Predictions of a model fitted to DFT (not calculations):

Bi(0001) on Sn-ended SrSnO3(010) (orthorhombic perovskite structure) was studied in ML-r2SCAN+rVV10 with HSE06 band edges, where its ΦBn equals 1.00 eV.